Estimated by a model fitted to DFT

When Im-3m Fe(110) on Immm V3B4(110) is calculated with estimated r2SCAN+rVV10, the work of interfacial separation is 4.65 J/m2.
When I4/mcm W2B(211) on P63/mcm Hf5Ge3(10-10) is calculated with estimated r2SCAN+rVV10, the work of interfacial separation is 4.75 J/m2.
When R-3m Bi4Se3(0001) on Fm-3m Al(110) is calculated with estimated r2SCAN+rVV10, the work of interfacial separation is 0.63 J/m2.
We ran estimated r2SCAN+rVV10 on W(110) (Im-3m) on Tl(10-10) (P6_3/mmc) and found that its work of interfacial separation is 2.12 J/m2.
When Sn(110) (I4_1/amd) on PbS(110) (Fm-3m) is calculated with estimated r2SCAN+rVV10 (remark: this method failed a lab check: work of separation), the work of interfacial separation is 0.76 J/m2.
When NaHoS2(10-14) (R-3m) on KF(100) (Fm-3m) is calculated with estimated r2SCAN+rVV10, the work of interfacial separation is 0.44 J/m2.
When Fm-3m NdTe(100) on Cmcm NiB(010) is calculated with estimated r2SCAN+rVV10, the work of interfacial separation is 1.78 J/m2.
We ran estimated r2SCAN+rVV10 on NbB(111) (Cmcm) on Zr5Te6(10-10) (P-3m1) and found that its work of interfacial separation is 2.47 J/m2.
We ran estimated r2SCAN+rVV10 on PaAs2(001) (P4/nmm) on LaTe(100) (Fm-3m) and found that its work of interfacial separation is 1.09 J/m2.
When Au(110) (Fm-3m) on LiZnN(110) (F-43m) is calculated with estimated r2SCAN+rVV10 (remark: this method failed a lab check: work of separation), the work of interfacial separation is 1.71 J/m2.
We ran estimated r2SCAN+rVV10 on TaN(10-10) (P-6m2) on La4Ti3O12(0001) (R-3) (remark: this method failed a lab check: work of separation) and found that its work of interfacial separation is 0.69 J/m2.
We ran estimated r2SCAN+rVV10 on W2C(111) (Pbcn) on CuInO2(01-12) (R-3m) (remark: this method failed a lab check: work of separation) and found that its work of interfacial separation is 2.35 J/m2.
When MgWO4(010) (P2/c) on SiO2(100) (I-42d) is calculated with estimated r2SCAN+rVV10, the work of interfacial separation is 1.43 J/m2.
We ran estimated r2SCAN+rVV10 on Ti4O5(100) (I4/m) on PtCoO2(11-20) (R-3m) and found that its work of interfacial separation is 3.02 J/m2.
When Ru(10-10) (P6_3/mmc) on SrSn2As2(0001) (R-3m) is calculated with estimated r2SCAN+rVV10, the work of interfacial separation is 2.41 J/m2.
We ran estimated r2SCAN+rVV10 on Ag(110) (Fm-3m) on MoO2(001) (P4_2/mnm) and found that its work of interfacial separation is 1.27 J/m2.